Output of a DFT surrogate for real and hypothetical materials:

When ScAs/O-terminated diamond (110) is calculated with ML-r2SCAN meta-GGA, the areal energy density of the interface is -2.3 J m⁻².